# Learned estimates of DFT results for materials that may not exist (not simulated directly)

formula & symmetry & case & theory & remark & (+1/0) thermodynamic transition level above the valence band edge [eV] \\
\hline
K₂GaAlTe₄ & I4̄2m, no. 121 & aluminum self-interstitial (Alᵢ) & ML-DD-RSH-CAM & further charges may be stable & 2.06 \\